Calculated results with some random noise added

In on Zn's site next to Li on Zn's site in wurtzite ZnO (P63mc) was studied in approximate HSE06 (remark: Li_Zn probably holds its hole too weakly here), where its reaction energy gain for In_Zn(+1) + Li_Zn(-1) → In_Zn–Li_Zn(0) equals 0.57 eV.
Carbon at an oxygen site in monoclinic HfO2 (P21/c) was studied in approximate HSE06, where its thermodynamic +1/-2 level above the valence band equals 2.63 eV.
Within approximate HSE06, N on O's site next to a vacancy of O in A-La2O3 (remark: a level of N_O–v_O may be missing) is found to have a binding energy of the complex formed via N_O(-1) + v_O(+2) → N_O–v_O(+1) of 0.61 eV.
The N_O-V_O complex in alpha-Al2O3 was studied in approximate HSE06 (remark: at or just beyond a band edge in HSE06), where its E(-1/-3) − E_VBM equals 8.63 eV.
N on C's site next to a vacancy of Si in 4H-SiC was studied in approximate HSE06 (remark: N_C–v_Si can rearrange into a lower defect), where its 0/-1 ionization level above the VBM equals 1.32 eV.
Within approximate HSE06, substitutional Al on the Ga site as a nearest neighbour of S occupying one O site in β-Ga2O3 is found to have a +2/0 transition level relative to the CBM (downward) of 2.41 eV.
Cr on interstitial sites in charge state +1 in GaAs (zinc-blende, unpaired electrons: 5) was studied in approximate r2SCAN, where its migration barrier (in all three dimensions) equals 0.35 eV.
Within approximate HSE06, S at an O site next to a vacant Si site in α-quartz SiO2 is found to have a +2/0 thermodynamic level (from VBM) of 3.7 eV.
Within approximate HSE06, a nearest-neighbor pair of a Mg_Ti substitution and substitutional aluminum on the titanium sublattice in tetragonal SrTiO3 (I4/mcm) (remark: sensitive to the host's soft mode; the perfect host can distort, which the reference lacks; the host may rearrange around Al_Ti–Mg_Ti(0)) is found to have a transition level above valence band (0/-1) of 0.63 eV.
Within approximate r2SCAN, the -1 state of the interstitial Br atom in cubic BN is found to have a migration energy (in all three dimensions) of 3.84 eV.
Within approximate HSE06, the Te_Si-Cl_i pair in silicon (remark: Te_Si–Cl_i(+3) is lower with its parts further apart; at or just beyond a band edge in HSE06) is found to have a transition level above valence band (+3/+1) of -0.04 eV.
An extra, interstitial H atom in cuprite (Cu2O) was studied in approximate HSE06 (remark: the host may rearrange around H_i(-1)), where its ε(0/-1) measured down from the conduction band edge equals 0.71 eV.
Within approximate HSE06, the Mg_Ga-Mn_Ga complex in wurtzite GaN is found to have a complex binding energy with E_F at the valence band's top of 1.31 eV.
Within approximate r2SCAN, interstitially diffusing W carrying total charge +6 in TiO2 (P42/mnm) (rutile) is found to have a kinetic barrier to long-range diffusion (within the (0 0 1) plane) of 1.63 eV.
Within approximate HSE06, a nearest-neighbor pair of interstitial hydrogen and titanium in place of one aluminum atom in wurtzite AlN (P63mc) is found to have a pair binding energy for a Fermi level at the valence band's top of -1.07 eV.
The Si-on-Ga substitution in the first coordination shell of Si on the Ga sublattice in zinc-blende GaP was studied in approximate HSE06, where its +1/0 charge-state transition energy above the VBM equals 1.36 eV.
The +1 state of Cl_F with a neighbouring V_F in fluorite CaF2 was studied in approximate r2SCAN, where its migration barrier (in all three dimensions) equals 0.23 eV.
Cr interstitial in charge state +2 in quartz-type GeO2 (unpaired electrons: 4) was studied in approximate r2SCAN, where its migration barrier (along [0 0 1]) equals 0.02 eV.
A vacancy left by a missing In atom directly beside Hf at a site normally held by In in bixbyite In2O3 (Ia-3) was studied in approximate HSE06, where its binding energy, neutral complex from neutral partners equals 1.56 eV.
P on the Si site paired with P replacing a Si atom in SiGe, ordered as zinc blende (the real alloy is random) was studied in approximate HSE06 (remark: P_Si–P_Si(+2) can rearrange into a lower defect; P_Si–P_Si can rearrange into a lower defect), where its +2/+1 thermodynamic level (from VBM) equals 0.97 eV.
A nearest-neighbor pair of P on the Si site and a P_Si substitution in HfSiO4 (I41/amd) was studied in approximate HSE06, where its ε(0/-2) measured down from the conduction band edge equals 1.2 eV.
Mo migration by the interstitial mechanism in Sc2O3 (Ia-3) (bixbyite, charge +2, unpaired electrons: 2) was studied in approximate HSE06, where its hopping barrier for long-range diffusion (in all three dimensions) equals 3.13 eV.
Within approximate HSE06, a nearest-neighbor pair of a missing oxygen atom and titanium replacing a magnesium atom in MgO (Fm-3m) is found to have a ε(+1/0) − E_V of 4.24 eV.
Within approximate HSE06, a complex of substitutional N on the O site and one N atom in place of a host O atom at nearest-neighbour separation in litharge-type SnO is found to have a fixed-charge binding energy for N_O(-1) + N_O(-1) → N_O–N_O(-2) of -0.46 eV.